Output of a DFT surrogate for materials that may not exist (not simulated directly).

Pd₂BiO₆ (space group P3̄1m) by ML-r2SCAN → shear modulus G 66 GPa
Sn₃ZnBiP₈ (space group R3̄m) by ML-r²SCAN+U → shear modulus G 30 GPa
RuRhBiO₆ (space group P1) by ML-r2SCAN → shear modulus G 64 GPa
Ir₅Zn₃Al₄Hf₁₀Gd₃ (space group Pmm2) by ML-r2SCAN → shear modulus G 62 GPa
InRbO₂ (space group R3̄m) by ML-r2SCAN → shear modulus G 50 GPa
TiSc₃O (space group R3m) by ML-r2SCAN → shear modulus G 50 GPa
C₁₁H₁₅CuN₃O₅ (space group P1̄) by ML-r²SCAN+rVV10 → shear modulus G 8 GPa
Bi₂ZnAlRb₄Sb (space group R3̄m) by ML-r²SCAN+rVV10 → shear modulus G 8 GPa
Al₃Nb₃Zr₁₀Y₉Sb₁₅ (space group P3m1) by ML-r2SCAN → shear modulus G 57 GPa
C₂₂H₂₀Mn₂N₄O₁₂P₂ (space group P1̄) by ML-r²SCAN+rVV10 → shear modulus G 10 GPa
Al₇Ga₈Mg (space group R3̄m) by ML-r2SCAN → shear modulus G 14 GPa
ReCuInSi₂Se₅ (space group P2) by ML-r²SCAN+rVV10 → shear modulus G 20 GPa